Machine-learning estimates, not calculations

[ML-predicted HSE06] alpha-aluminum oxide, Cu–Zr complex (Cu_{i}–Zr_{Al}): binding energy (positive if they attract) (Zr_Al(+1) + Cu_i(+1) → Zr_Al–Cu_i(+2)) = -0.07 eV
[ML-estimated HSE06] β-gallium(III) oxide (space group C2/m, No. 12), Fe–Al complex (FeGa–AlGa): binding energy (positive if they attract) (Al_Ga(0) + Fe_Ga(+1) → Al_Ga–Fe_Ga(+1)) = 0.03 eV